Surrogate-model predictions

Task: estimate the ML-HSE06 result for a complex of antimony at the lanthanum position and tin at the lanthanum position ($\mathrm{Sb_{La}}$–$\mathrm{Sn_{La}}$) in hexagonal La$_2$O$_3$ (#164).
Answer: binding energy (positive if they attract) (Sb_La(+2) + Sn_La(+1) → Sb_La–Sn_La(+3)) 0.25 eV